Machine-learning estimates, not calculations

{"formula": "α-Al2O3", "sg": "R-3c", "case": "interstitial Cu next to interstitial K", "xc": "surrogate HSE06", "pair binding energy (Cu_i(+2) + K_i(+1) → Cu_i–K_i(+3)) [eV]": -0.58}
{"formula": "monoclinic HfO2", "case": "Be substituting for Hf as a nearest neighbour of substitutional Na on the Hf site", "xc": "ML-HSE06", "neutral-state association energy [eV]": 1.81}
{"formula": "wurtzite GaN", "sg": "P63mc", "case": "nearest-neighbor pair of interstitial carbon and sodium on the gallium site", "xc": "estimated HSE06", "binding energy (positive if they attract) (between neutral defects) [eV]": 4.49}
{"formula": "wurtzite AlN", "case": "As on N's site next to Si on Al's site", "xc": "ML-estimated HSE06", "energy gain upon As_N(0) + Si_Al(-1) → As_N–Si_Al(-1) [eV]": 1.28}
{"formula": "c-Si", "case": "Bi at a Si site next to W replacing a Si atom", "xc": "estimated HSE06", "E_B (neutral) [eV]": 0.69}
{"formula": "3C-SiC", "case": "substitutional germanium on the silicon sublattice next to interstitial lithium", "xc": "ML-estimated HSE06", "charge-neutral pair binding energy [eV]": 0.07}